| compound | space group | system | theory | remark | result |
|---|---|---|---|---|---|
| ScPd5Te | Pbca | (001) surface | ML-RPBE | - | adsorption energy of atomic nitrogen at the GGA-RPBE level 1.16 eV |
| Fm-3m HfN(100) on P-4m2 Ga2AsP(100) [zincblende (110)], fit 2 | - | - | ML-r2SCAN+rVV10 with HSE06 band edges | this method failed a lab check | n-type Schottky barrier height 1.32 eV |
| Os<sub>3</sub>AgRa<sub>2</sub>F<sub>18</sub> | No. 1 | - | ML-HSE06 | - | high-frequency dielectric constant ε<sub>∞</sub> 2.61 |
| monoclinic GdBr2Cl | Pm | - | ML-HSE06 | - | predicted E<sub>gap</sub> 4.73 eV |
| RuW<sub>3</sub>Ta<sub>4</sub> | No. 229 | - | ML-r2SCAN | - | G 115 GPa |
| In<sub>x</sub>Ga<sub>1−x</sub>As (x = 0.6875)/GaAs<sub>1−x</sub>P<sub>x</sub> (x = 0.3125) heterostructure, (001) orientation, at the in-plane lattice constant of In<sub>0.5</sub>Al<sub>0.25</sub>Ga<sub>0.25</sub>As<sub>0.3125</sub>P<sub>0.6875</sub> | - | - | ML-HSE06 with spin–orbit coupling | this method failed a lab check | barrier height for electrons going from In<sub>0.6875</sub>Ga<sub>0.3125</sub>As to GaAs<sub>0.6875</sub>P<sub>0.3125</sub> 0.60 eV |
| BaNiAs | P-1 | - | ML-r2SCAN | - | unscreened plasma frequency 2.00 eV |
| film of rock-salt LiI(100) on hexagonal GaN(11-20) | - | - | ML-r2SCAN+rVV10 | this method failed a lab check | work of separation 0.83 J m-2 |
| Cs3Eu(PO4)2 | P21/m | - | ML-r2SCAN | - | effective mass of a hole (m*<sub>h</sub>) 12.0 m_e |
| Ga<sub>2</sub>Nb<sub>3</sub>B<sub>4</sub> | No. 71 | - | ML-r2SCAN | - | bulk modulus K 216 GPa |
| glassy 38.5La<sub>2</sub>O<sub>3</sub>-32.5K<sub>2</sub>O-29.1HfO<sub>2</sub> (mol%) | - | - | ML-r2SCAN | a learned potential made the glass | static dielectric constant ε<sub>0</sub> 18.0 |
| amorphous Co65Si24Ti2B9 | - | - | ML-r2SCAN | a learned potential made the glass | energy of formation from the elements -0.14 eV atom⁻¹ |
| PtNb<sub>3</sub>Ta<sub>4</sub> (001) surface | No. 123 | - | ML-RPBE | - | adsorption energy of atomic oxygen at the GGA-RPBE level -2.14 eV |
| VRuLi<sub>2</sub>O<sub>6</sub> (010) surface | No. 7 | - | ML-r2SCAN | - | ionization potential (IP) 6.39 eV |
| Zr in the Al matrix (T = 900 K) | - | - | ML-r2SCAN | - | free energy change per solute atom on segregation from the bulk to grain boundaries -0.42 eV |
| Pa6SbAs | C2/m | (010) surface | ML-PBEsol | - | electron work function 3.52 eV |